Machine-learning estimates, not calculations

Crystal, Functional, Remark, Work of interfacial separation [J m-2]
I41/amd MoB(001) on P63/mmc TiSe(10-10), estimated r2SCAN+rVV10, -, 2.3
β-Mo₂N(001) grown on tetragonal Ag₂BaGeS₄(001), estimated r2SCAN+rVV10, this method failed a lab check: work of separation, 1.3
hexagonal Si₃N₄(0001) grown on hexagonal MgTe(101̄0), estimated r2SCAN+rVV10, -, 1.6
C2/m Hf2Te(100) on Fm-3m ScB12(110), estimated r2SCAN+rVV10, -, 2.9
Pu2C3-type Y₂C₃(100) grown on tetragonal W₂B(001), estimated r2SCAN+rVV10, -, 3.8
P-6m2 MoP(10-10) on I4/mmm Bi2O2Se(112), estimated r2SCAN+rVV10, this method failed a lab check: work of separation, 0.6
hexagonal Zr₅Si₃(101̄1) grown on hexagonal Dy(0001), estimated r2SCAN+rVV10, -, 2.7
R-3m Sb2Te2Se(0001) on I41/amd CaCrO4(100), estimated r2SCAN+rVV10, -, 0.3